Neural-network predictions for materials that may not exist (not simulated directly).

RbRh$_{2}$Ta$_{2}$ (I4/mmm, tetragonal); ML-r2SCAN+rVV10; density: 9.7 g/cm³
F$_{6}$KNaTi (P6$_{3}$mc, hexagonal); ML-r2SCAN+rVV10; density: 2.78 g/cm³
Ca2EuSbCl3 (P4/mmm, #123); ML-r2SCAN+rVV10; density: 3.70 g/cm³
MgPd$_{5}$ (C2/m, monoclinic); ML-r²SCAN; density: 10.2 g/cm³
P$_{5}$Pd$_{2}$Pt$_{4}$ (P2$_{1}$/m, monoclinic); ML-r²SCAN; density: 11.0 g/cm³
F$_{5}$Mo$_{4}$O (Pmn2$_{1}$, orthorhombic); ML-r²SCAN; density: 5.84 g/cm³
Ag$_{8}$Al$_{2}$Sn (C2/m, monoclinic); ML-r²SCAN; density: 8.96 g/cm³
Al$_{2}$Ca$_{3}$Ge$_{3}$ (Cmcm, orthorhombic); ML-r²SCAN; density: 3.56 g/cm³